Estimates from a network trained on simulations for known or invented materials:

| crystal | symmetry | case | theory | remark | result |
|---|---|---|---|---|---|
| monoclinic H1 I6 In1 K2 | Cm, monoclinic | - | ML-HSE06 | - | estimated bandgap 2.53 eV |
| monoclinic Al1 Ge2 Li1 P4 | Pc, monoclinic | - | ML-r²SCAN | - | rigidity modulus 41.6 GPa |
| tetragonal Ag1 Cu2 Ga1 S4 | I-42m, tetragonal | - | ML-r²SCAN | - | average linear thermal expansion coefficient at room temperature 8.4 ×10⁻⁶ K⁻¹ |
| Fr5K6HI3Br7 | C2/m | - | ML-r2SCAN+rVV10 | - | m_e* 0.49 m_0 |
| monoclinic Au1 Ba2 Cu1 N1 | C2, monoclinic | - | ML-r2SCAN+rVV10 | - | enthalpy of formation -0.53 eV/atom |
| monoclinic C2 Ca1 N2 S2 | C2/c, monoclinic | - | ML-r2SCAN+rVV10 | - | enthalpy of formation -0.52 eV/atom |
| Tm(SeO3)F | P21/c | - | ML-r²SCAN | - | static ε_r 10.3 |
| P63/mmc BaNiO3(10-10) on C2/m In2Ge2O7(110) | - | - | ML-r2SCAN+rVV10 with HSE06 band edges | - | valence band offset of the film with respect to the substrate 0.67 eV |
| non-crystalline Ta-Al-O (cation ratio Ta:Al = 90:10) | - | - | ML-r2SCAN+rVV10 | a learned potential made the glass | E_form -3.04 eV/atom |
| non-crystalline lanthanum silicon tantalum oxide (La0.54Si0.42Ta0.04O1.75) | - | - | an ML model of a learned potential | - | ρ 4.98 g/cm^3 |
| non-crystalline Se-Ga-B-Te-Ge (24 at.% Ga, 17 at.% B, 15 at.% Te and 13 at.% Ge, balance Se) | - | - | an ML model of a learned potential | - | ρ 4.55 g/cm^3 |
| ZnO(0001) contacted by PdSn4 | - | - | ML-r²SCAN | - | interfacial energy 0.85 J m-2 |
| ZnO(0001)A [P6_3mc]/GaO2H(100) [Pnma] heterojunction | - | - | ML-r2SCAN+rVV10 with HSE06 band edges | - | valence band offset of the film with respect to the substrate 1.37 eV |
| hexagonal Ge6 Sc6 Y1 | P6/mmm, hexagonal | neutral scandium monovacancy (V_Sc), Sc-rich | ML-r²SCAN | - | defect formation energy 2.88 eV |
| Sn3Ge7Se11 | I4/m | - | ML-r2SCAN+rVV10 | - | average linear thermal expansion coefficient at room temperature 16.3 ×10⁻⁶ K⁻¹ |
| (10-10) hexagonal As2 Cd1 Mg2 surface | P6_3mc, hexagonal | - | ML-r²SCAN | - | surface energy σ 0.62 J m-2 |
| orthorhombic Cr2 Mo1 O8 W1 | Cmmm, orthorhombic | T = 300 K | ML-r2SCAN+U | - | κ_L (isotopically pure) 27.7 W/m-K |
| (111) cubic Fe1 Zn2 surface | Fm-3m, cubic | - | ML-r²SCAN | - | surface energy σ 1.27 J m-2 |
| In0.625Ga0.375As0.5625P0.4375/Zn0.5625Cd0.1875Mg0.25S0.4375Se0.125Te0.4375 on Zn0.875Cd0.125Se(001) | - | - | ML-HSE06 with spin–orbit coupling | this method failed a lab check | conduction band offset of the second layer with respect to the first layer 0.60 eV |
| SeS2 | C2 | - | ML-r2SCAN and r2SCAN+rVV10 | - | high-frequency dielectric constant 6.17 |
| BiCdO2At | P21/m | - | ML-r²SCAN | without LO-TO splitting | maximum zone-center phonon frequency (no LO-TO splitting) 501 cm⁻¹ |
| non-crystalline Hf26.8Al7.6Si1.8O54.2N9.6 | - | - | ML-r²SCAN | a learned potential made the glass | static dielectric constant ε_0 17.7 |
| AgMg(110) coating on TiO2-terminated BaTiO3(001) | - | - | ML-r2SCAN+rVV10 | this method failed a lab check | ideal work of separation 1.48 J m-2 |
| monoclinic La1 O4 Ta1 | P2_1/c, monoclinic | substitutional titanium impurity at the tantalum site (Ti_Ta), in the growth environment that most promotes this defect | ML-r2SCAN with HSE06 band edges | further charges may be stable | midgap formation energy 0.32 eV |
| BaAu2O4(110) [I4_1/a] contacted by LuMg(111) [Pm-3m] | - | - | ML-r2SCAN+rVV10 with HSE06 band edges | this method failed a lab check | Φ_Bn 0.92 eV |
| monoclinic Ga3 N5 Sn1 Zn1 | P2_1, monoclinic | - | ML-r²SCAN | - | compression modulus 176 GPa |
| InGa4Pb8Au3 | I4mm | (101) surface | ML-r²SCAN | - | electron work function 4.00 eV |
| triclinic Gd1 O48 Sc7 Sr16 W8 | P-1, triclinic | - | ML-r2SCAN+U | - | rigidity modulus 78 GPa |
| CdAs2 | I4122 | O on As's site, in the growth that favours it most | ML-r2SCAN+rVV10 with HSE06 band edges | further charges may be stable | midgap formation energy 1.63 eV |
| hexagonal Na1 O4 Rb1 Y2 | P6_3/mmc, hexagonal | - | ML-r²SCAN | - | effective mass of a hole (m*_h) 3.5 m_0 |
| Cu3AlSe4 | I-42m | (001) surface | ML-r2SCAN+rVV10 | - | electron work function 5.92 eV |
| BiCuTiO4 | P21/c | (100) surface | ML-r2SCAN+rVV10 | - | surface energy σ 0.63 J m-2 |